Estimates for ideal, clean interfaces

| crystal | functional | remark | interface separation energy [J/m²] |
|---|---|---|---|
| NdHg(110) (Pm$\bar{3}$m) grown on Ir$_3$Si(001) (I4/mcm) | ML-predicted r2SCAN+rVV10 | - | 3.63 |
| Gd$_2$BiO$_2$(001) (I4/mmm) grown on VN(100) (Fm$\bar{3}$m) | ML-predicted r2SCAN+rVV10 | - | 2.41 |
| MoP(10$\bar{1}$0) (P$\bar{6}$m2) grown on YZn(100) (Pm$\bar{3}$m) | ML-predicted r2SCAN+rVV10 | - | 3.8 |
| Ga$_2$S$_3$(010) (Cc) grown on CuSbS$_2$(001) (Pnma) | ML-predicted r2SCAN+rVV10 | - | 0.49 |
| NaYS$_2$(0001) (R$\bar{3}$m) grown on Pd$_3$P$_2$S$_8$(0001) (P$\bar{3}$m1) | ML-predicted r2SCAN+rVV10 | - | 0.27 |
| Ni$_2$In$_3$(01$\bar{1}$1) (P$\bar{3}$m1) grown on LaZn$_5$(10$\bar{1}$0) (P6/mmm) | ML-predicted r2SCAN+rVV10 | - | 2.27 |
| P63/mmc Hf3Al3C5(0001)/R-3m RbLaS2(0001) stack | ML-predicted r2SCAN+rVV10 | this method failed a lab check: work of separation | 0.28 |
| ZrSi(010) (Cmcm) grown on Nb$_5$Te$_4$(110) (I4/m) | ML-predicted r2SCAN+rVV10 | - | 1.27 |
| NiGe(001) (Pnma) grown on HfZrO$_4$(101) (P$\bar{1}$) [baddeleyite (-101)] | ML-predicted r2SCAN+rVV10 | this method failed a lab check: work of separation | 1.32 |
| Fe$_4$N(111) (Pm$\bar{3}$m) grown on Ho(0001) (P6$_3$/mmc) | ML-predicted r2SCAN+rVV10 | - | 3.67 |
| CrB$_4$(100) (Pnnm) grown on PtSi(100) (Pnma) | ML-predicted r2SCAN+rVV10 | - | 3.75 |
| Ti$_8$C$_5$(01$\bar{1}$2) (R$\bar{3}$m) grown on FeAl$_3$Si$_2$(001) (Pbcn) | ML-predicted r2SCAN+rVV10 | - | 3.63 |